ML-r2SCAN gives amorphous Nb26Fe28P29B17 (remark: a learned potential made the glass; the modulus is about 15% above a fully relaxed glass's) a Young's modulus of elasticity of 175 GPa.

ML-r2SCAN+rVV10 gives IGZO glass (Ga:In:Zn = 57:24:19) (remark: a learned potential made the glass) a Young's modulus of elasticity of 108 GPa.

ML-r2SCAN+rVV10 gives titanium gallium germanium silicon oxide glass (Ti0.34Ga0.27Ge0.21Si0.18O1.865) (remark: a learned potential made the glass) a Young's modulus of elasticity of 80 GPa.

ML-r2SCAN gives Fe-B-Si-C glass (9 at.% B, 5 at.% Si and 3 at.% C, balance Fe) (remark: a learned potential made the glass; the modulus is about 15% above a fully relaxed glass's) a Young's modulus of elasticity of 158 GPa.

ML-r2SCAN+rVV10 gives SiC1.733N0.6 glass (mass density 2.512 g cm⁻³) (remark: a learned potential made the glass) a Young's modulus of elasticity of 213 GPa.

ML-r2SCAN+rVV10 predicts that a-ZnO–HfO2 (55 mol% ZnO, 45 mol% HfO2) (remark: a learned potential made the glass) has a Young's modulus of elasticity of 116 GPa.

ML-r2SCAN+rVV10 predicts that Se-S-P glass (43 at.% S and 4 at.% P, balance Se) (remark: a learned potential made the glass) has a Young's modulus of elasticity of 10.6 GPa.

ML-r2SCAN+rVV10 predicts that tantalum strontium oxide glass (Ta0.75Sr0.25O2.125) (remark: a learned potential made the glass) has a Young's modulus of elasticity of 78 GPa.

ML-r2SCAN+rVV10 predicts that In-Sb-Se glass (17 at.% Sb and 14 at.% Se, balance In) (remark: a learned potential made the glass) has a Young's modulus of elasticity of 38.9 GPa.

ML-r2SCAN+rVV10 predicts that Te-Si-Ge glass (40 at.% Si and 13 at.% Ge, balance Te) (remark: a learned potential made the glass) has a Young's modulus of elasticity of 31.2 GPa.

ML-r2SCAN+rVV10 gives amorphous Ge59Ta41 oxide (remark: a learned potential made the glass) a Young's modulus of elasticity of 68 GPa.

ML-r2SCAN+rVV10 predicts that amorphous Si87Sc13 oxide (remark: a learned potential made the glass) has a Young's modulus of elasticity of 66 GPa.

ML-r2SCAN predicts that Fe-B-Ga glass (27 at.% B and 15 at.% Ga, balance Fe) (remark: a learned potential made the glass; the modulus is about 15% above a fully relaxed glass's) has a Young's modulus of elasticity of 167 GPa.

ML-r2SCAN+rVV10 gives tantalum aluminum hafnium oxide glass (Ta0.45Al0.33Hf0.22O2.06) (remark: a learned potential made the glass) a Young's modulus of elasticity of 117 GPa.

ML-r2SCAN+rVV10 predicts that Si0.872C0.128:H glass (6 at.% H, mass density 2.222 g cm⁻³) (remark: a learned potential made the glass) has a Young's modulus of elasticity of 114 GPa.

ML-r2SCAN+rVV10 predicts that silicon boron calcium oxide glass (Si0.62B0.27Ca0.11O1.755) (remark: a learned potential made the glass) has a Young's modulus of elasticity of 53 GPa.

ML-r2SCAN+rVV10 gives Te-Se-Ta glass (42 at.% Se and 12 at.% Ta, balance Te) (remark: a learned potential made the glass) a Young's modulus of elasticity of 20.0 GPa.

ML-r2SCAN gives amorphous Ni42B35W23 (remark: a learned potential made the glass; the modulus is about 15% above a fully relaxed glass's) a Young's modulus of elasticity of 214 GPa.

ML-r2SCAN predicts that Ni-Si glass (21 at.% Si, balance Ni) (remark: a learned potential made the glass; the modulus is about 15% above a fully relaxed glass's) has a Young's modulus of elasticity of 127 GPa.

ML-r2SCAN+rVV10 gives lanthanum hafnium lead oxide glass (La0.46Hf0.43Pb0.11O1.66) (remark: a learned potential made the glass) a Young's modulus of elasticity of 91 GPa.

ML-r2SCAN+rVV10 gives hafnium silicon lanthanum oxide glass (Hf0.45Si0.44La0.11O1.945) (remark: a learned potential made the glass) a Young's modulus of elasticity of 94 GPa.

ML-r2SCAN+rVV10 predicts that amorphous Ag21In27Se39Te13 (remark: a learned potential made the glass) has a Young's modulus of elasticity of 36.3 GPa.

ML-r2SCAN+rVV10 gives tin gallium germanium oxide glass (Sn0.55Ga0.27Ge0.18O1.865) (remark: a learned potential made the glass) a Young's modulus of elasticity of 118 GPa.

ML-r2SCAN+rVV10 gives C:H glass (36 at.% H, mass density 1.779 g cm⁻³) (remark: a learned potential made the glass) a Young's modulus of elasticity of 114 GPa.